# A fitted model's guesses for known or invented materials (not calculations)

KSmS₂(101̄1) [R3̄m]/YSF(101̄0) [P6₃/mmc] heterostructure by ML-r²SCAN+rVV10 with HSE06 band edges (remark: 4f levels left out) -> valence band offset of KSmS₂ with respect to YSF 0.75 eV
SiC(110) [F4̄3m]/PbBrF(001) [P4/nmm] heterostructure by ML-r²SCAN+rVV10 with HSE06 band edges -> valence band offset of SiC with respect to PbBrF 1.22 eV
CaTiO₃(001) [Pnma]/IrP₃(110) [Im3̄] heterostructure by ML-r²SCAN+rVV10 with HSE06 band edges -> valence band offset of CaTiO₃ with respect to IrP₃ -3.93 eV
Pnma MoO3(100) on P42/nmc ZrO2(100) by ML-r²SCAN+rVV10 with HSE06 band edges -> valence band offset of MoO₃ with respect to ZrO₂ -1.87 eV
I-42d CuInS2(103) on P63/mmc AgAlO2(10-10) by ML-r²SCAN+rVV10 with HSE06 band edges -> valence band offset of CuInS₂ with respect to AgAlO₂ 1.48 eV
MoS₂(0001) [R3m]/GdTaO₄(001) [P2/c] heterostructure by ML-r²SCAN+rVV10 with HSE06 band edges (remark: 4f levels left out) -> valence band offset of MoS₂ with respect to GdTaO₄ 2.73 eV
CsS(011) [Immm]/MoTe₂(0001) [P6₃/mmc] heterostructure by ML-r²SCAN+rVV10 with HSE06 band edges -> valence band offset of CsS with respect to MoTe₂ 0.56 eV
TlAgTe(100) [Pnma]/KMgF₃(100) [Pm3̄m] heterostructure by ML-r²SCAN+rVV10 with HSE06 band edges -> valence band offset of TlAgTe with respect to KMgF₃ 5.15 eV
P2/c ScNbO4(110) on P63mc InN(10-10), fit 2 by ML-r²SCAN+rVV10 with HSE06 band edges -> valence band offset of ScNbO₄ with respect to InN -2.15 eV
ZnO(112̄0) [P6₃mc]/GeO(001) [P4/nmm] heterostructure by ML-r²SCAN+rVV10 with HSE06 band edges -> valence band offset of ZnO with respect to GeO -1.63 eV
Y₂MoO₆(010) [C2/c]/La₂Si₂O₇(011) [P2₁/c] heterostructure by ML-r²SCAN+rVV10 with HSE06 band edges -> valence band offset of Y₂MoO₆ with respect to La₂Si₂O₇ -0.03 eV
KNdS₂(0001) [R3̄m]/Bi₂Te₂Se(0001) [R3̄m] heterostructure by ML-r²SCAN+rVV10 with HSE06 band edges (remark: 4f levels left out) -> valence band offset of KNdS₂ with respect to Bi₂Te₂Se 0.84 eV
Pbcn Rh2S3(100) on Fm-3m PbS(111) by ML-r²SCAN+rVV10 with HSE06 band edges -> valence band offset of Rh₂S₃ with respect to PbS -0.53 eV
Bi₂GeO₅(100) [Cmc2₁]/RuSb₂(010) [Pnnm] heterostructure by ML-r²SCAN+rVV10 with HSE06 band edges -> valence band offset of Bi₂GeO₅ with respect to RuSb₂ -2.39 eV
MgTe(112̄0) [P6₃mc]/BaTiO₃(100) [P4mm] heterostructure by ML-r²SCAN+rVV10 with HSE06 band edges -> valence band offset of MgTe with respect to BaTiO₃ 2.68 eV
Si₂CN₄(100) [Aea2]/Zn₃P₂(100) [P4₂/nmc] heterostructure, lattice match 2 by ML-r²SCAN+rVV10 with HSE06 band edges -> valence band offset of Si₂CN₄ with respect to Zn₃P₂ -2.18 eV
P-3m1 MgBr2(0001) on Cc Cu2GeS3(010) by ML-r²SCAN+rVV10 with HSE06 band edges -> valence band offset of MgBr₂ with respect to Cu₂GeS₃ -2.16 eV
AlInAs₂(100) [P4̄m2] [zincblende (110)]/TiO₂(100) [P4₂/mnm] heterostructure by ML-r²SCAN+rVV10 with HSE06 band edges -> valence band offset of AlInAs₂ with respect to TiO₂ 2.75 eV
CaO₂(001) [I4/mmm]/LiNbO₂(0001) [P6₃/mmc] heterostructure by ML-r²SCAN+rVV10 with HSE06 band edges -> valence band offset of CaO₂ with respect to LiNbO₂ -3.31 eV
Mg₂PN₃(100) [Cmc2₁]/Sc₂O₃(100) [Ia3̄] heterostructure by ML-r²SCAN+rVV10 with HSE06 band edges -> valence band offset of Mg₂PN₃ with respect to Sc₂O₃ 2.16 eV
GeTe(100) [Fm3̄m]/Ag₂SO₄(011) [Fddd] heterostructure by ML-r²SCAN+rVV10 with HSE06 band edges -> valence band offset of GeTe with respect to Ag₂SO₄ 2.11 eV
P63mc CdS(0001)A on R-3m CuRhO2(10-11) by ML-r²SCAN+rVV10 with HSE06 band edges -> valence band offset of CdS with respect to CuRhO₂ -0.48 eV
Fm-3m YN(100) on F-43m CdTe(110) by ML-r²SCAN+rVV10 with HSE06 band edges -> valence band offset of YN with respect to CdTe 0.09 eV
Ag₂BaSnSe₄(001) [I222]/SrIn₂P₂(101̄0) [P6₃/mmc] heterostructure by ML-r²SCAN+rVV10 with HSE06 band edges -> valence band offset of Ag₂BaSnSe₄ with respect to SrIn₂P₂ -0.79 eV